Surrogate-model predictions

At the ML-estimated r2SCAN meta-GGA level, interstitial copper diffusion in monoclinic hafnia [P21/c] (charge state 0) shows a migration barrier of 1.91 eV.